Approximate values from a learned model for possibly hypothetical materials (not simulated directly)

ML-r²SCAN+rVV10 gives Ag (001) bonded to Nb₂C (0001) (anti-CdI2 type) (remark: this method failed a lab check) a work of separation of 3.17 J/m².
an ML model of a learned potential predicts that amorphous Al₂O₃-SiO₂-Ta₂O₅ (molar ratio 32.1:57.1:10.7) has a density of 3.30 g/cm³.
ML-r²SCAN with HSE06's shift predicts that amorphous B₂O₃-SiO₂-TiO₂ (molar ratio 56.2:34.4:9.4) (remark: a learned potential made the glass; this method failed a lab check) has a predicted Tauc gap of 5.42 eV.
ML-DD-RSH-CAM predicts that a cobalt-for-indium substitution (Co_In) in ordered In₀.₅Ga₀.₅P (space group I-42d) (remark: further charges may be stable) has a transition level above valence band (0/-1) of 0.24 eV.
ML-r²SCAN+rVV10 predicts that Im-3m W (110) on F-43m InP (100) (remark: this method failed a lab check) has a work of separation of 3.39 J/m².
ML-DFT-HSE06 predicts that amorphous Te₇₄Si₂₀As₆ (remark: a learned potential made the glass) has a predicted gap without tail states of 1.53 eV.
ML-DFT-r2SCAN predicts that a single niobium impurity atom in Mo has a heat of solution from its element of -0.48 eV.
ML-r²SCAN+rVV10 with HSE06 band edges predicts that the Pm-3m RbAu (110)/Ibam Ba₂ZnSb₂ (110) heterojunction has a valence offset (film less substrate) of -0.45 eV.
ML-r²SCAN with HSE06's shift predicts that amorphous Nb67Mg25La8 oxide (remark: a learned potential made the glass; this method failed a lab check) has a predicted Tauc gap of 4.35 eV.
ML-DFT-HSE06 predicts that Ca2Mg4Ti3Si3O18 (space group Pm) has a predicted band gap of 4.77 eV.
ML-r²SCAN+rVV10 with HSE06 band edges predicts that the F-43m GaSb (100)/Cmcm Ta₃N₅ (110) heterojunction has a valence offset (film less substrate) of 2.20 eV.
ML-DFT-r2SCAN predicts that ScNbO4 (space group P2/c) (at 300 K) has an isotopically pure lattice thermal conductivity of 8.3 W/(m K).
ML-DFT-r2SCAN predicts that HfO₂ with a NbCa overlayer (remark: a learned potential made the glass) has a unrelaxed work of separation of 2.83 J/m².
ML-DFT-r2SCAN predicts that Ta₂RuAl (space group Pmmm) has a plasma frequency of 4.82 eV.
ML-r²SCAN+rVV10 predicts that R3m GeTe (11-20) on P6₃/mmc InSe (0001) (remark: this method failed a lab check) has a work of separation of 0.25 J/m².
ML-r²SCAN+rVV10 predicts that Pm-3m BaZrO₃ (100) on Fm-3m Na₂S (111) (remark: this method failed a lab check) has a work of separation of 0.98 J/m².
ML-DFT-r2SCAN predicts that LaAgSn (space group P63mc) has a plasma frequency of 1.12 eV.
ML-r²SCAN+rVV10 gives Im-3m Fe (110) on Pmn2₁ Ag₃PS₄ (010) (remark: this method failed a lab check) a work of separation of 2.23 J/m².
ML-r²SCAN+D3 gives amorphous Se₇₇Ge₁₅Y₈ (remark: a learned potential made the glass) a formation energy of -0.24 eV/atom.
ML-DFT-HSE06 gives a missing tungsten atom (V_W) in Zn₂W₃O₈ (space group P6₃mc) (remark: further charges may be stable) a transition level above valence band (0/-1) of 1.59 eV.
ML-RPBE predicts that the (001) surface of HfZr2Cu (space group P4/mmm) has an adsorption energy of OH by RPBE of -1.77 eV.
ML-DFT-r2SCAN predicts that the (110) surface of Lu3Sn6BPt12 (space group Cmmm) has a surface energy of 1.04 J/m2.
ML-r²SCAN with HSE06's shift gives amorphous SnO₂-SiO₂-Y₂O₃ (molar ratio 62.6:27.5:9.9) (remark: a learned potential made the glass; this method failed a lab check) a predicted Tauc gap of 3.37 eV.
ML-BEEF-vdW, on RPBE's structures gives the Fe₃Sn (110) surface (space group Cmcm) an adsorption energy of H by BEEF-vdW of -0.42 eV.
ML-DFT-HSE06 predicts that an oxygen-for-fluorine substitution (O_F) in LaRhF₆ (space group R-3) (remark: further charges may be stable) has a transition level above valence band (0/-1) of 2.53 eV.
ML-r²SCAN+rVV10 gives amorphous Hf₀.₆₇Si₀.₂₂Zr₀.₁₁O₀.₈₆N₀.₇₆ (remark: a learned potential made the glass) a formation energy of -2.58 eV/atom.
ML-DFT-r2SCAN gives Ba₂Sr₄Mg₂₁Si₂ (space group Pmm2) a bulk modulus of 30.7 GPa.
ML-DFT-r2SCAN gives a solid solution of beryllium in aluminum at a temperature of 450 K a free energy of segregation to grain boundaries of -0.38 eV.
ML-r²SCAN+rVV10 gives amorphous Ag₄₆N₂₈C₁₈H₈ (mass density 2.811 g cm⁻³) (remark: a learned potential made the glass) a Young's modulus of 139 GPa.
ML-DFT-r2SCAN predicts that a solid solution of zinc in platinum at a temperature of 900 K has a free energy of segregation to grain boundaries of 0.02 eV.
ML-DFT-r2SCAN predicts that Rb₂TeWO₈ (space group Pca2₁) has a mean electron effective mass of 4.5 m_e.
ML-r²SCAN+D4 gives Zn₂Ni₆Ag₄AsW₂ (space group Pmmm) a predicted band gap of 0.00 eV.